crystal  theory  remark  work of separation (WoS) [J/m^2]
tetragonal Sn(110)/γ′-Cu3Al(021) interface  ML-r2SCAN+rVV10  this method failed a lab check  1.91
Pm-3m PrCd(110) on C2/c SrAl4O7(001)  ML-r2SCAN+rVV10  this method failed a lab check  1.71
NiAs-type RhTe(10-10)/pyrite-type CuS2(100) interface  ML-r2SCAN+rVV10  this method failed a lab check  0.57
Pm-3m NdCd(110) on Fd-3m LaRh2(100)  ML-r2SCAN+rVV10  this method failed a lab check  2.72
trigonal SrMg2N2(10-11)/tetragonal AlInAs2(100) [zincblende (110)] interface  ML-r2SCAN+rVV10  this method failed a lab check  0.79
hexagonal Mg(10-10)/Td-WTe2(001) interface  ML-r2SCAN+rVV10  this method failed a lab check  0.61
cubic Pd16S7(110)/zinc-blende ZnTe(110) interface  ML-r2SCAN+rVV10  this method failed a lab check  1.40
P4/nmm SrHCl(001) on F-43m InP(110)  ML-r2SCAN+rVV10  this method failed a lab check  0.29
cubic BP(111)B/tetragonal MoSi2(110) interface  ML-r2SCAN+rVV10  this method failed a lab check  2.90
hexagonal WSe2(0001)/orthorhombic BaTiO3(010) interface  ML-r2SCAN+rVV10  this method failed a lab check  0.33
tetragonal MnIr(101)/monoclinic MoO2(010) interface, lattice match 2  ML-r2SCAN+rVV10  this method failed a lab check  2.49
R-3m Ba3As2O8(0001) on I-42d SiO2(101)  ML-r2SCAN+rVV10  this method failed a lab check  0.41
monoclinic Mg3P2O8(011)/rhombohedral InBO3(10-14) interface  ML-r2SCAN+rVV10  this method failed a lab check  0.93
Pa-3 SrN2O6(100) on Fm-3m LiCl(100)  ML-r2SCAN+rVV10  this method failed a lab check  0.19
Ibam Ba2ZnSb2(010) on F-43m AlP(111)A  ML-r2SCAN+rVV10  this method failed a lab check  0.87
tetragonal CuInSe2(101)/tetragonal CuAu(110) interface  ML-r2SCAN+rVV10  this method failed a lab check  1.32
P63mc CdBr2(0001) [4H polytype] on Pmc21 AlInN2(010) [wurtzite (10-10)], fit 2  ML-r2SCAN+rVV10  this method failed a lab check  0.34
Im-3m Na(110) on Immm V3B4(001)  ML-r2SCAN+rVV10  this method failed a lab check  1.24
cubic GaP(100)/hexagonal Pd2Ge(10-10) interface  ML-r2SCAN+rVV10  this method failed a lab check  2.34
anti-ThCr2Si2-type La2BiO2(103)/hexagonal PtSb(10-11) interface  ML-r2SCAN+rVV10  this method failed a lab check  1.43
cubic SiC2N4(111)/monoclinic LaTaO4(001) interface  ML-r2SCAN+rVV10  this method failed a lab check  1.38
Fm-3m Cs2TeCl6(110) on Pnma Sb2Se3(100)  ML-r2SCAN+rVV10  this method failed a lab check  0.19
orthorhombic Ru4Si3(001)/trigonal NiTe2(0001) interface, lattice match 2  ML-r2SCAN+rVV10  this method failed a lab check  1.74
orthorhombic LaRh(010)/orthorhombic Al2TiO5(010) interface  ML-r2SCAN+rVV10  this method failed a lab check  1.31